Learned estimates of DFT results for real and hypothetical materials:

Calculations on the (010) surface of Sr12Cu5Sn [Immm] with ML-RPBE yield a DFT (RPBE) adsorption energy for C* of 2.77 eV. With an ML model of the study of adsorption in HSE06+D4 (starting from r2SCAN's structures), we obtain for an alpha-titanium aluminum carbide 312(10-12) slab an energy of adsorption of hydrogen from D4-corrected HSE06 of -1.36 eV. Calculations on the (110) surface of MgGeP2 [I-42d] with ML-RPBE yield a DFT (RPBE) adsorption energy for O* of -0.08 eV. With ML-DFT-r2SCAN, we obtain for a Ti4VRu5(102) slab [P4/mmm] an adsorption energy of OH calculated with the r²SCAN functional of -2.08 eV.